Formula & Theory & Remark & Work of separation [J/m²] \\
\hline
ZnAl2O4 (110) grown on Ga7Te10 (01-12) & ML-r2SCAN+rVV10 & this method failed a lab check & 0.85 \\